Estimated by a model fitted to DFT

polar orthorhombic HfO2, C_i-Li_i complex by estimated HSE06 (remark: shallow levels aren't counted) → transition level above valence band (+1/-1) 3.5 eV
beta-Ga2O3, boron substituting for gallium next to a C_O substitution by ML-estimated HSE06 (remark: shallow levels aren't counted) → ε(0/-1) − E_V 3.86 eV